crystal	symmetry	theory	remark	result
tetragonal Na4BeGdSi4O12Cl	No. 82	ML-r2SCAN	-	index of refraction 1.586
triclinic (Mo6H4O2)(Mo6Ta2F4)	No. 2	ML-r²SCAN+rVV10	-	stiffness coefficient c13 97 GPa
orthorhombic BiCuHfS4 (bismuth copper hafnium sulfide)	No. 74	ML-r2SCAN	-	electron mass parallel to the c-axis 0.59 mₑ
tetragonal SrB2C2	No. 140	ML-r2SCAN	-	minimum lattice thermal conductivity κ_min 2.04 W/mK
triclinic ZnCO3·5H2O	No. 2	ML-r²SCAN with spin–orbit coupling	-	k-linear spin-splitting coefficient of the valence band 0.0000 eV Å
hexagonal LaTbH2I4	No. 187	ML-HSE06	4f levels left out	predicted lowest direct bandgap 3.78 eV
orthorhombic intermetallic Nd2InBi5	No. 65	ML-r²SCAN+rVV10	-	real part of the dielectric function at 633 nm -11.4
monoclinic intermetallic CrRu6Ir2	No. 12	ML-r2SCAN	-	visible light transmission (VLT) through a 10 nm film 7.38 %